Task: estimate the ML-r2SCAN+U result for Mg2CoTeO6 (R3, no. 146).
Answer: Weiss constant θ -9 K